A fitted model's guesses for known or invented materials (not simulated directly)

* In3Se4 [C2/m]: ML-r²SCAN+rVV10 Im ε_inter at ħω = 2 eV 4.36
* LaGaSi2SnPd10 [Fm-3m]: ML-DFT-r2SCAN 700–1350 nm absorption cross section per volume of a sphere in water in the small-particle limit 5.06 μm²/μm³